Approximate values from a learned model for real and hypothetical materials (not first-principles results).

ML-HSE06 on a learned potential's paths gives tin vacancy migration in Sn₂Ti₃O₈ (C2/m) (ion charge: 2, path: the easiest) a migration energy barrier of 0.92 eV.

ML-r2SCAN+rVV10 predicts that TmAlSb₂ (I4̄2d) has a B_0 of 54 GPa.

ML-r²SCAN gives Mg₅Pt₆Ge (Cmmm) (remark: without LO-TO splitting) a highest phonon wavenumber at q = 0 (without LO–TO splitting) of 306 1/cm.

ML-r2SCAN0 gives Eu₈Ga₁₅B₅Br₄O₃₆ (P2/m) a predicted band gap of 2.52 eV.